Predictions of a model fitted to DFT for possibly hypothetical materials (not calculations)

1. ScC₃Tl₄ (space group P3): ML-r2SCAN+rVV10 predicted energy gap 0.0 eV
2. SrAcMgAsO₆ (space group P4/nmm): ML-HSE electronic part of the relative permittivity (εel) 3.7
3. Rb₂Hg₂PdBr₈ (space group C2/m): ML-HSE electronic part of the relative permittivity (εel) 3.7
4. SrSb₂Te₄ (space group Pnma): ML-r2SCAN+rVV10 predicted energy gap 0.6 eV
5. NbSbO₄ (space group Pc): ML-r²SCAN static εr 46
6. Ba₂Sc₂O₅ (space group P4/mmm): ML-HSE electronic part of the relative permittivity (εel) 3.9
7. SrTe3 (space group P2/c): ML-r2SCANh electronic part of the relative permittivity (εel) 12
8. NaLaFeTcO₆ (space group P2₁/m): ML-r2SCAN+U (remark: without LO-TO splitting) top zone-centre optical mode 746 cm^-1
9. amorphous Ta47Bi34B19 oxynitride with 38% N: ML-r²SCAN (remark: a learned potential made the glass) dielectric constant κ (static) 24
10. monolayer SnS on IrTe2: ML-r2SCAN+rVV10 with HSE06 band edges (remark: this method failed a lab check) n-type Schottky barrier height 1.5 eV
11. Pd₃Ga (space group Fm-3m): ML-r²SCAN shear modulus 42 GPa
12. Hf₄BSbC₂ (space group P-6m2): ML-r²SCAN bulk elastic modulus 174 GPa
13. KLaO₂ (0001) (R-3m)/CuInS₂ (101) (I-42d) heterojunction: ML-r2SCAN+rVV10 with HSE06 band edges barrier height for holes going from KLaO₂ to CuInS₂ 0.6 eV
14. CaMg₂₆O₂₇ (space group Fm-3m): ML-r2SCAN+rVV10 electron effective mass m* 0.4 m0
15. CoIr₂Te₆ (space group C2/m): ML-r²SCAN Drude plasma frequency 2.3 eV
16. C₇H₇BrN₂O (space group P-1): ML-r2SCAN+rVV10 predicted energy gap 2.9 eV
17. KGa₂As₃Se₉ (space group Pn-3): ML-rev-vdW-DF2 heat of formation -0.3 eV/atom
18. AgNdTiO₄(100) surface (space group P4/nmm): ML-r²SCAN specific surface energy 1.0 J/m^2
19. Pt2Sn3 on Si(110): ML-r2SCAN with HSE06 band edges (remark: this method failed a lab check) n-type Schottky barrier height 0.7 eV
20. glassy TiZrON (23 at.% Ti, 10.8 at.% Zr, 62.8 at.% O and 3.3 at.% N): ML-r2SCAN+rVV10 (remark: a learned potential made the glass) mass density 4.5 g cm⁻³
21. Ba₃In(CO₃)F₇(221) surface (space group Cmcm), from the bulk band edges: ML-r²SCAN E_vac − E_VBM 6.8 eV
22. film of Pt (111) (Fm-3m) on BaI₂ (100) (Pnma): ML-r2SCAN+rVV10 with HSE06 band edges (remark: this method failed a lab check) n-type Schottky barrier height 2.2 eV
23. Cs₄RbYCu₈O₉ (space group P4/mmm): ML-r²SCAN bulk elastic modulus 37 GPa
24. Au₂MgO₄ (space group I4₁/a), O interstitial (Oᵢ): ML-HSE (remark: further charges may be stable) (+1/0) donor level above the valence band 0.5 eV